Predictions of a model fitted to DFT:

When HfRhAg2 in Pmmn is calculated with ML-DFT (r2SCAN), the elastic stiffness C13 is 116 GPa. We ran ML-DFT (r2SCAN) on Mg2Zr2Zn9Fe4 in Immm and found that its elastic stiffness C13 is 59 GPa. When Ca3Rh4Ge4 in Immm is calculated with ML-DFT (r2SCAN), the elastic stiffness C13 is 82 GPa. When Rb2Li2PdO4 in P1 is calculated with ML-DFT (r2SCAN), the elastic stiffness C13 is 31 GPa. When HfPd3B4 in P63/m is calculated with ML-DFT (r2SCAN), the elastic stiffness C13 is 171 GPa. We ran ML-DFT (r2SCAN) on Sc5TiP3N3 in Fmmm and found that its elastic stiffness C13 is 75 GPa. We ran ML-DFT (r2SCAN) on KAgNpS3 in Cmcm and found that its elastic stiffness C13 is 17 GPa. We ran ML-r²SCAN+U and HSE06 on BiCrAsO6 in C2 and found that its elastic stiffness C13 is 97 GPa. When ScGa2Pt in Cmcm is calculated with ML-DFT (r2SCAN), the elastic stiffness C13 is 105 GPa. When Y3RhCu3Sn2 in P-62m is calculated with ML-DFT (r2SCAN), the elastic stiffness C13 is 79 GPa. When Ag2BeSiTe4 in I-4 is calculated with ML-r²SCAN+rVV10, the elastic stiffness C13 is 46 GPa. When Ca3PtZn8 in R-3m is calculated with ML-DFT (r2SCAN), the elastic stiffness C13 is 46 GPa. We ran ML-DFT (r2SCAN) on Al2InCu12Pd5Rh4Au2 in P-4m2 and found that its elastic stiffness C13 is 161 GPa. We ran ML-DFT (r2SCAN) on Ti2RhAg in P4/mmm and found that its elastic stiffness C13 is 125 GPa. When Ta2Nb3B4 in P2_1/c is calculated with ML-DFT (r2SCAN), the elastic stiffness C13 is 154 GPa. We ran ML-DFT (r2SCAN) on WPt2Au in Cmcm and found that its elastic stiffness C13 is 187 GPa. We ran ML-DFT (r2SCAN) on Al7Pt3 in C2/m and found that its elastic stiffness C13 is 90 GPa. When Sc2Ti3Si4 in P2_1/c is calculated with ML-DFT (r2SCAN), the elastic stiffness C13 is 56 GPa. We ran ML-DFT (r2SCAN) on Ba2Pt5Ge4 in Cmce and found that its elastic stiffness C13 is 78 GPa. When Ca3Ni3MnO8 in R-3m is calculated with ML-r²SCAN+U, the elastic stiffness C13 is 81 GPa. We ran ML-r²SCAN+rVV10 on Na2TiGeSb3 in Imm2 and found that its elastic stiffness C13 is 21 GPa. We ran ML-DFT (r2SCAN) on BaLu3Ga15Ni3 in P6_3/mcm and found that its elastic stiffness C13 is 48 GPa. We ran ML-DFT (r2SCAN) on HfPd6Te in P4/mmm and found that its elastic stiffness C13 is 132 GPa. When Y4RuAu3 in R3 is calculated with ML-DFT (r2SCAN), the elastic stiffness C13 is 69 GPa. We ran ML-DFT (r2SCAN) on Y2IrPd3In2 in P3m1 and found that its elastic stiffness C13 is 85 GPa. We ran ML-DFT (r2SCAN) on MgSc3Au8 in R3m and found that its elastic stiffness C13 is 88 GPa. We ran ML-DFT (r2SCAN) on ErCo12Au6 in R-3m and found that its elastic stiffness C13 is 105 GPa. When As3SiB in C2/m is calculated with ML-DFT (r2SCAN), the elastic stiffness C13 is 23 GPa. When Mo3OS5 in P1 is calculated with ML-DFT (r2SCAN), the elastic stiffness C13 is 16 GPa. When Sr2CaAl2As4 in C2/m is calculated with ML-r²SCAN+rVV10, the elastic stiffness C13 is 27 GPa. We ran ML-DFT (r2SCAN) on Si4Ni3Ge4Au2 in Pnma and found that its elastic stiffness C13 is 88 GPa. When HfVCN in R3m is calculated with ML-DFT (r2SCAN), the elastic stiffness C13 is 150 GPa.